Estimated by a model fitted to DFT

film of TiPtSn (110) (F-43m) on hafnium oxide (100) (P42/nmc)
functional: ML-r2SCAN+rVV10
work per unit area to separate the interface into two free surfaces: 1.93 J m-2

film of nickel antimonide (10-10) (P63/mmc) on cobalt disilicide (110) (Fm-3m)
functional: ML-r2SCAN+rVV10
work per unit area to separate the interface into two free surfaces: 1.79 J m-2

Pnma PtSi(101) on C2/m TiO(001)
functional: ML-r2SCAN+rVV10
work per unit area to separate the interface into two free surfaces: 2.37 J m-2

zinc (0001) deposited on orthorhombic perovskite-type calcium titanate (100)
functional: ML-r2SCAN+rVV10
remark: this method failed a lab check: a work of adhesion's change between two substrates
reversible work per unit area to separate the interface into two free surfaces: 0.63 J m-2

film of titanium nitride (100) (Fm-3m) on Ge4As2Te7 (0001) (R-3m)
functional: ML-r2SCAN+rVV10
remark: this method failed a lab check: work of separation
work per unit area to separate the interface into two free surfaces: 0.7 J m-2

film of Zr3O (11-23) (R-3c) on cobalt (10-10) (P63/mmc)
functional: ML-r2SCAN+rVV10
work per unit area to separate the interface into two free surfaces: 4.2 J m-2

film of trinickel phosphide (110) (I-4) on tetrairon nitride (110) (Pm-3m)
functional: ML-r2SCAN+rVV10
work per unit area to separate the interface into two free surfaces: 3.4 J m-2

film of chrome carbide (001) (Pnma) on barium carbonate (101) (Pnma)
functional: ML-r2SCAN+rVV10
remark: this method failed a lab check: work of separation
work per unit area to separate the interface into two free surfaces: 0.85 J m-2

film of niobium disilicide (0001) (P6222) on LuMg (110) (Pm-3m)
functional: ML-r2SCAN+rVV10
work per unit area to separate the interface into two free surfaces: 2.9 J m-2

Fm-3m Cu(100) on I4/mcm Zr2Ni(211)
functional: ML-r2SCAN+rVV10
work per unit area to separate the interface into two free surfaces: 3.58 J m-2

P63/mmc Lu(0001) on P63/mmc Mo2GaC(10-12)
functional: ML-r2SCAN+rVV10
work per unit area to separate the interface into two free surfaces: 3.78 J m-2

film of trinickel silicide (100) (Pm-3m) on scandium monoselenide (100) (Fm-3m)
functional: ML-r2SCAN+rVV10
work per unit area to separate the interface into two free surfaces: 2.69 J m-2